Approximate values: calculated results with some random noise added.

Going by approximate HSE06 hybrid DFT, the segregation energy (from the interior of In0.25Ga0.75N) for P_N at the In0.25Ga0.75N/GaN(0001) interface (at a coverage of 2.85 × 10¹⁴ atoms cm⁻²) should be -0.14 eV.
What does approximate r2SCAN meta-GGA give for the segregation energy (from the interior of Si) of interfacial Cl_i in GaP/Si(001) (at a coverage of 1.69 × 10¹⁴ atoms cm⁻²)? about 0.0 eV.
The segregation energy (from the interior of In0.25Ga0.75N) that approximate HSE06 hybrid DFT assigns to P_N at the In0.25Ga0.75N/GaN(0001) interface (at a coverage of 2.85 × 10¹⁴ atoms cm⁻²) is -0.07 eV.
Going by approximate r2SCAN meta-GGA, the segregation energy (from the interior of In0.5Al0.5As) for In0.5Al0.5As on InP(001) with F incorporated interstitially at the interface (at a coverage of 0.72 × 10¹⁴ atoms cm⁻²) should be 0.0 eV.
Approximate HSE06 hybrid DFT | oxygen substituted for arsenic or phosphorus at the interface between In0.5Ga0.5As and the InP(001) substrate (at a coverage of 1.43 × 10¹⁴ atoms cm⁻²) | segregation energy (from the interior of In0.5Ga0.5As) | about -0.19 eV
Within the approximate r2SCAN meta-GGA approximation, the segregation energy (from the interior of Si) for interfacial Li_i in Si0.5Ge0.5/Si(001) (at a coverage of 0.84 × 10¹⁴ atoms cm⁻²) (remark: the alloy is an ordered stand-in) takes the value about -0.04 eV.
We consider nitrogen substituted for germanium or silicon at the interface of Si0.5Ge0.5 grown on Si(111) (at a coverage of 1.95 × 10¹⁴ atoms cm⁻²) (remark: another sort of site lies lower; the alloy is an ordered stand-in), for which the approximate HSE06 hybrid DFT segregation energy (from the interior of Si0.5Ge0.5) is about -0.30 eV.
Question: For Na as an interstitial at the interface of Si0.5Ge0.5 on Si(001) (1.69×10¹⁴ per cm²) (remark: the alloy is an ordered stand-in), what is the segregation energy (from the interior of Si) in approximate HSE06 hybrid DFT? Answer: about -0.3 eV.
Density functional theory with approximate r2SCAN meta-GGA puts the segregation energy (from the interior of Si) for interstitial Cu at the Si/Si0.75Ge0.25(001) interface (at a coverage of 0.83 × 10¹⁴ atoms cm⁻²) (remark: the alloy is an ordered stand-in) at 0.02 eV.
In the case of Ge on (001)-oriented Si0.25Ge0.75 with Mg occupying Ge or Si lattice sites at the interface (at a coverage of 1.59 × 10¹⁴ atoms cm⁻²) (remark: the alloy is an ordered stand-in), the segregation energy (from the interior of Si0.25Ge0.75) from approximate HSE06 hybrid DFT is about -0.1 eV.
For the segregation energy (from the interior of In0.5Ga0.5P) of oxygen substituted for arsenic or phosphorus at the interface between In0.5Ga0.5P and the GaAs(001) substrate (at a coverage of 1.56 × 10¹⁴ atoms cm⁻²), approximate r2SCAN meta-GGA yields 0.00 eV.
